orthorhombic lanthanum gallate (100) on rock-salt sodium iodide (110)
functional: ML-r²SCAN+rVV10
remark: this method failed a lab check
ideal work of separation (W_sep): 0.66 J m-2

amorphous SiO2/HfO2 with an oxide layer of 75% Hg and 25% Al
functional: ML-DFT (r2SCAN)
remark: a learned potential made the glass; this method failed a lab check; the HfO2 is largely crystalline
ΔVt: -0.623 V

BrVP (Pnma, No. 62)
functional: ML-DFT-PBEsol
intrinsic resistivity at 300 K: 105 μΩ cm

CuIn2AsSe2 (I-4m2, No. 119), (001) surface, from the bulk band edges
functional: ML-hybrid DFT (HSE06)
ionization potential: 5.37 eV

La3YSi4O13 (P21/c, No. 14)
functional: ML-hybrid DFT (HSE06)
predicted bandgap: 5.51 eV

amorphous Si0.8Be0.2O1.8 on monolayer WS2
functional: ML-r²SCAN with hybrid band edges
remark: a learned potential made the glass; this method failed a lab check
conduction-band offset (Si0.8Be0.2O1.8 minus WS2): 2.79 eV

GaAlP2 (P-4m2, No. 115), point defect Be_Al, in the growth environment that most promotes this defect
functional: ML-r²SCAN with HSE06 band edges
remark: further charges may be stable
formation energy with the Fermi level at midgap: 0.18 eV

RaUO4 (Pbcm, No. 57), (001) surface, from the bulk band edges
functional: ML-hybrid DFT (HSE06)
ionization potential: 5.38 eV

Ti4Nb6Mo7C13 (P-3m1)
functional: ML-DFT (r2SCAN)
intrinsic resistivity at 300 K: 60 μΩ cm

amorphous Zr83As17 oxide
functional: ML-r²SCAN+rVV10
remark: a learned potential made the glass
Young modulus: 123 GPa

Al3ZnIn3Hg2Te12 (I-4), (100) surface
functional: ML-r²SCAN+rVV10
surface energy per unit area: 0.49 J m-2

Ag(001) on MgSiN2(010) (β-NaFeO2 structure)
functional: ML-r²SCAN+rVV10 with HSE06 band edges
φBn: 2.94 eV

V2O5 (Pmmn), F on O's site
functional: ML-hybrid DFT (HSE06)
remark: further charges may be stable
(+1/0) charge transition level above the VBM: 2.33 eV

interface of β-AlGaO3 with β-Al0.75In0.5Ga0.75O3 grown on β-Al0.5In0.5GaO3(001)
functional: an ML model of a dielectric-dependent hybrid + spin-orbit coupling
remark: this method failed a lab check
valence-band offset (β-AlGaO3 minus β-Al0.75In0.5Ga0.75O3): -0.11 eV

CuInCOCl4 (Pma2, No. 28)
functional: ML-r²SCAN+rVV10
average electron effective mass: 1.19 m₀

Tl2Co2(SeO3)3F2 (Cm, No. 8), migration of the F vacancy, ion charge: -1, path: the easiest
functional: ML-HSE06 on a learned potential's paths
diffusion energy barrier: 0.69 eV

Pm-3m MgAu(110) on Cmc21 Zn2PN3(100)
functional: ML-r²SCAN+rVV10
remark: this method failed a lab check
ideal work of separation (W_sep): 1.38 J m-2

InFe7N8 (Cm, No. 8), Fe/In site exchange, charge: 0
functional: ML-DFT (r2SCAN)
energy cost of swapping two nearby atoms: 0.22 eV

antimony in tungsten at 800 K
functional: ML-DFT (r2SCAN)
Gibbs energy of GB segregation: -1.81 eV

tetragonal zinc tin arsenide (101)/orthorhombic potassium aurate (010) heterojunction
functional: ML-r²SCAN+rVV10 with HSE06 band edges
valence-band offset (ZnSnAs2 minus KAuO2): 0.41 eV

Fe(110) on TiSi(110) (FeB structure)
functional: ML-r²SCAN+rVV10
remark: this method failed a lab check
separation work: 3.62 J m-2

Pb–Ge–S glass (22 at.% Pb, 30 at.% Ge and 48 at.% S)
functional: ML-r²SCAN+rVV10
remark: a learned potential made the glass
formation energy relative to the pure elements: -0.28 eV/atom

Pa2ZrN3 (P-3m1)
functional: ML-DFT-PBEsol
formation enthalpy: -1.76 eV/atom

amorphous Sn2Tb2O7 on monolayer WSe2
functional: ML-r²SCAN with hybrid band edges
remark: a learned potential made the glass; this method failed a lab check; 4f levels left out
conduction-band offset (Sn2Tb2O7 minus WSe2): 0.09 eV